Q: What does ML-r2SCAN+U, with HSE06's ε∞ give for Sr2YNi2AlO7 (#46)?
A: The static dielectric constant is 14.2.

Q: What does ML-r2SCAN, with HSE06's ε∞ give for CsTeO3 (#194)?
A: The static dielectric constant is 15.8.

Task: estimate the ML-r2SCAN and r2SCAN+rVV10 result for Mo3SeO8 (#2).
Answer: static dielectric constant 16.0

Q: What does ML-r2SCAN+U and HSE06 give for KGd3MgHfO8 (#113)?
A: The static dielectric constant is 16.7.

Task: estimate the ML-DFT-r2SCAN result for PbGa2O4 (#40).
Answer: static dielectric constant 18.1

Task: estimate the ML-r2SCAN and r2SCAN+rVV10 result for Y2GeSe4 (#156).
Answer: static dielectric constant 26.0

Q: What does ML-r2SCAN and r2SCAN+rVV10 give for AuCuInGaTe4 (I-4)?
A: The static dielectric constant is 16.3.

Task: estimate the ML-r2SCAN and HSE06 result for Sr2Cu(AsO4)2 (#12).
Answer: static dielectric constant 7.4

Q: What does ML-DFT-r2SCAN give for Ca4Sn6Bi2W2S16O9 (#5)?
A: The static dielectric constant is 22.5.

Q: What does ML-r2SCAN and r2SCAN+rVV10 give for SrP3 (#14)?
A: The static dielectric constant is 14.4.

Q: What does ML-r2SCAN and r2SCAN+rVV10 give for SrMg5Sb4 (#164)?
A: The static dielectric constant is 19.8.

Task: estimate the ML-DFT-r2SCAN result for Zn3GeO4 (#19).
Answer: static dielectric constant 10.3

Q: What does ML-PBE0 give for SrZnBi2O5 (C2)?
A: The static dielectric constant is 21.1.

Q: What does ML-DFT-r2SCAN give for Ba6Dy4Zn2Sn3O20 (Cmmm)?
A: The static dielectric constant is 24.5.

Q: What does ML-DFT-r2SCAN give for NaZn4P3 (R-3m)?
A: The static dielectric constant is 25.9.

Q: What does ML-r2SCAN and r2SCAN+rVV10 give for CuInGeSe4 (#82)?
A: The static dielectric constant is 11.2.

Q: What does ML-DFT-r2SCAN give for Na3ScS3 (#148)?
A: The static dielectric constant is 11.4.

Task: estimate the ML-DFT-r2SCAN result for SrSnF6 (#148).
Answer: static dielectric constant 5.11

Task: estimate the ML-r2SCANh result for HgSi2O5 (P-1).
Answer: static dielectric constant 7.4

Task: estimate the ML-DFT-r2SCAN result for NaLa2(SiO3)3F (P-6m2).
Answer: static dielectric constant 10.1

Task: estimate the ML-r2SCANh result for YbMgGeCN4 (#166).
Answer: static dielectric constant 13.5

Task: estimate the ML-PBE0 result for Sr3B2O6 (#139).
Answer: static dielectric constant 10.5

Task: estimate the ML-r2SCAN+U and HSE06 result for PbGe7O16 (#65).
Answer: static dielectric constant 14.4

Task: estimate the ML-DFT-r2SCAN result for Mg2MnWN4 (Pmn21).
Answer: static dielectric constant 9.7

Q: What does ML-B3LYP give for Sr2TiZn4CO10 (#2)?
A: The static dielectric constant is 13.0.

Task: estimate the ML-DFT-r2SCAN result for CuMg14HoO16 (#47).
Answer: static dielectric constant 16.8

Task: estimate the ML-r2SCAN+U and HSE06 result for Li8PuHf3Mn3O16 (#2).
Answer: static dielectric constant 18.9

Q: What does ML-DFT-r2SCAN give for BaNiMg2F8 (#82)?
A: The static dielectric constant is 11.2.

Task: estimate the ML-r2SCAN+U and HSE06 result for LiMnAlO4 (Imma).
Answer: static dielectric constant 10.0

Q: What does ML-r2SCAN+U+rVV10, with HSE06's ε∞ give for CsCr2OsO6 (#1)?
A: The static dielectric constant is 10.2.

Task: estimate the ML-r2SCAN and r2SCAN+rVV10 result for TmOBr (#129).
Answer: static dielectric constant 11.9

Task: estimate the ML-r2SCAN+U and HSE06 result for Er6Ti3Mn9Ge2O36 (#12).
Answer: static dielectric constant 21.0